Estimates, from a fitted model

# ML-estimated Debye temperature θ_D [K]; ML-estimated average volume per atom [Å³]; ML-estimated enthalpy of formation [eV atom⁻¹]; ML-estimated melting point [K]; ML-estimated volume modulus [GPa]
LaTa4Ni3O12 458 11.41 -2.6 1925 200
Nb1.3Mn1.7 400 14.29 -0.15 1772 170
Co1.9Ni0.1Sn 337 13.80 -0.05 1320 160
ErSi2Ag2 322 18.09 -0.39 1559 100
SnCd4Se6 176 27.5 -0.59 1169 35
NdNiSb2 258 23.0 -0.8 1583 80
AlB4 947 8.21 -0.07 1749 180
Dy3Zn4In4 266 21.5 -0.49 1271 70
BaCrNiAs2 271 20.6 -0.72 1499 66
Na4Sn4B12Se25 186 22.4 -0.41 825 24
Pnma LaSmPt 164 27.1 -0.9 1511 68
BrCrISTl 149 27.3 -0.78 919 24
CeRhSe 233 21.2 -1.4 1747 90
ErAlSb 258 23.7 -0.77 1673 69
Cu5Si3 417 12.83 -0.06 1065 130
GaSi2 420 18.53 0.00 826 78
Mg1.8Zn1.2Sb0.4975Bi1.4925Te0.01 181 26.4 -0.27 917 44
Fm-3m Hf0.95Si0.05N0.94 442 11.49 -1.9 3394 270
Co0.76Ru0.24 438 11.78 0.03 1599 200
Ce4Ir2O11 372 12.97 -2.8 2003 170
CoO2Ge2 369 13.99 -1.1 1154 76
LiZnF3 464 10.26 -2.9 1024 79
DyNi2Sn 291 16.86 -0.58 1578 110
Cd3N2 279 15.48 0.25 1177 110